According to ML-r2SCAN on a learned potential's paths, interstitial Ga (Ga_i) diffusion in C6Ga4Zr3 (R-3m, #166) (path: the easiest) has a migration barrier of 0.99 eV.